rhombohedral Cu3YSe3 in R-3, no. 148 / ML-DFT (r2SCAN) / strongest IR peak position: 167 cm^-1
triclinic TaSr3SbF14 in P-1, no. 2 / ML-r2SCAN+rVV10 and HSE06 / strongest IR peak position: 408 cm^-1
CsNa2BN2 in I4/mmm / ML-DFT (r2SCAN) / strongest IR peak position: 1757 cm^-1
tetragonal LaCsP3 in P4_122, no. 91 / ML-r2SCAN+rVV10 and r2SCAN / strongest IR peak position: 251 cm^-1